Output of a DFT surrogate for known or invented materials.

Cs15In2GaPb24 (space group R-3m) was studied in ML-r2SCAN+rVV10, where its predicted band gap equals 0.74 eV.

Within ML-DFT (r2SCAN), InPdZrSc (space group P4mm) is found to have a predicted band gap of 0.00 eV.